Surrogate-model predictions

According to ML-estimated r2SCAN+rVV10, cubic lithium bromide (100) deposited on monoclinic zinc pyrovanadate (021) has a work of separation of 0.4 J/m².
According to ML-estimated r2SCAN+rVV10, CsCl-type PrMg(110) deposited on hexagonal magnesium(0001) has a work of separation of 1.5 J/m².
At the ML-estimated r2SCAN+rVV10 level, cubic ZrMo₂(111) deposited on B1 lithium fluoride (100) (remark: this method failed a lab check: work of separation) shows a work of separation of 0.7 J/m².
According to ML-estimated r2SCAN+rVV10, orthorhombic bismuth sulfide (100) deposited on tetragonal K₂HgO₂(001) has a work of separation of 0.2 J/m².
At the ML-estimated r2SCAN+rVV10 level, tetragonal Nb₂₁S₈(100) deposited on tetragonal Nb₄O₅(101) shows a work of separation of 2.6 J/m².
At the ML-estimated r2SCAN+rVV10 level, orthorhombic Ba₂ZnAs₂(110) deposited on orthorhombic LiC(112) shows a work of separation of 0.6 J/m².
At the ML-estimated r2SCAN+rVV10 level, a thallium(0001) coating on fluorite-structured strontium fluoride (111) (remark: this method failed a lab check: a work of adhesion's change between two substrates) shows a work of separation of 0.3 J/m².
According to ML-estimated r2SCAN+rVV10, P63/mmc Be(0001) on P6/mmm TiB2(0001) has a work of separation of 4.6 J/m².
At the ML-estimated r2SCAN+rVV10 level, an aluminum(001) coating on rock salt-structured titanium nitride (110) (remark: this method has passed no lab check, and failed one on pairs that react) shows a work of separation of 2.7 J/m².
According to ML-estimated r2SCAN+rVV10, trigonal dititanium oxide (10-10) deposited on cubic zinc sulfide (111)B (remark: this method failed a lab check: work of separation) has a work of separation of 2.9 J/m².
According to ML-estimated r2SCAN+rVV10, Pn-3m Ag2O(100) on P2/c YTaO4(11-1) has a work of separation of 1.2 J/m².
At the ML-estimated r2SCAN+rVV10 level, face-centered cubic platinum(111) deposited on rhombohedral trinickel diselenide (01-12) shows a work of separation of 2.1 J/m².
At the ML-estimated r2SCAN+rVV10 level, cubic SrTl(110) deposited on ReO3-type uranium trioxide (100) (remark: this method failed a lab check: work of separation) shows a work of separation of 1.8 J/m².
At the ML-estimated r2SCAN+rVV10 level, hexagonal strontium(0001) deposited on cubic hafnium oxide (111) (remark: this method failed a lab check: work of separation) shows a work of separation of 1 J/m².
At the ML-estimated r2SCAN+rVV10 level, tetragonal Y₂BiO₂(001) deposited on B1 lithium fluoride (100) (remark: this method failed a lab check: work of separation) shows a work of separation of 0.8 J/m².
At the ML-estimated r2SCAN+rVV10 level, P21212 Pd7Se4(110) on R-3m Y2C(0001) shows a work of separation of 3.3 J/m².
According to ML-estimated r2SCAN+rVV10, a titanium aluminide (101) coating on Ta-terminated ε-Fe2N-structured ditantalum nitride (0001) (remark: this method has passed no lab check, and failed one on pairs that react) has a work of separation of 4.8 J/m².
At the ML-estimated r2SCAN+rVV10 level, tetragonal titanium diantimonide (112) deposited on orthorhombic calcium orthostannate (010) (remark: this method failed a lab check: work of separation) shows a work of separation of 2.1 J/m².
According to ML-estimated r2SCAN+rVV10, hexagonal niobium gallium carbide (0001) deposited on cubic SrHg(111) has a work of separation of 2.4 J/m².
According to ML-estimated r2SCAN+rVV10, hexagonal magnesium diboride (10-11) deposited on orthorhombic Ba₃P₄(100) (remark: this method failed a lab check: work of separation) has a work of separation of 1.3 J/m².
At the ML-estimated r2SCAN+rVV10 level, tetragonal Cr₅B₃(001) deposited on tetragonal TaRu(110) shows a work of separation of 5.8 J/m².
According to ML-estimated r2SCAN+rVV10, C49 hafnium digermanide (021) deposited on B1 lithium fluoride (100) (remark: this method failed a lab check: work of separation) has a work of separation of 0.3 J/m².
At the ML-estimated r2SCAN+rVV10 level, P63/mmc WSe2(0001) on P-3m1 Ag2BaS2(0001) shows a work of separation of 0.5 J/m².
At the ML-estimated r2SCAN+rVV10 level, a titanium nitride (001) coating on molybdenum disilicide-structured molybdenum disilicide (101) (remark: this method has passed no lab check, and failed one on pairs that react) shows a work of separation of 1.9 J/m².
According to ML-estimated r2SCAN+rVV10, hexagonal molybdenum phosphide (10-11) deposited on silica(101) (I-42d) (remark: this method failed a lab check: work of separation) has a work of separation of 2.2 J/m².
At the ML-estimated r2SCAN+rVV10 level, a zinc(0001) coating on ζ-Fe2N-structured dimolybdenum carbide (110) (remark: this method has passed no lab check, and failed one on pairs that react) shows a work of separation of 3.1 J/m².
According to ML-estimated r2SCAN+rVV10, cubic calcium(111) deposited on tetragonal copper gallium diselenide (110) (remark: this method failed a lab check: work of separation) has a work of separation of 1.8 J/m².
At the ML-estimated r2SCAN+rVV10 level, P42/nmc HfO2(100) on Cmcm InPO4(010) shows a work of separation of 1.2 J/m².
According to ML-estimated r2SCAN+rVV10, Fm-3m LaTe(100) on R-3m Ba2PCl(10-14) (remark: this method failed a lab check: work of separation) has a work of separation of 1 J/m².
At the ML-estimated r2SCAN+rVV10 level, hexagonal magnesium(0001) deposited on tetragonal Cr₅B₃(001) shows a work of separation of 2.9 J/m².
According to ML-estimated r2SCAN+rVV10, tetragonal Hf₅Te₄(100) deposited on rhombohedral SrSn₂As₂(0001) has a work of separation of 0.4 J/m².
At the ML-estimated r2SCAN+rVV10 level, tetragonal dimolybdenum boride (001) deposited on oP₁₀-CrB₄(101) shows a work of separation of 5.4 J/m².